Surrogate-model predictions

ML-HSE06 run on 4H-SiC [P63mc], Cl in place of one C atom next to a N atom occupying a C site finished: fixed-charge binding energy for Cl_C(+3) + N_C(+1) → Cl_C–N_C(+4) = -1.28 eV